Output of a DFT surrogate for known or invented materials (not calculations).

Formula & Symmetry & Method & Density [g/cm³] \\
\hline
Ba2Na2Co3C6S6N8 & P1 & ML-r²SCAN & 2.79 \\
Fe$_{3}$O(VO$_{4}$)$_{3}$ & P2$_{1}$/m & ML-r2SCAN+U & 3.78 \\
MgNi$_{3}$B$_{2}$ & P6$_{2}$22 & ML-GGA-PBEsol & 6.34 \\
ordered Ba$_{0.5}$Ca$_{0.5}$Mg$_{4}$Ag$_{5}$ & P2$_{1}$ & ML-r²SCAN & 5.76 \\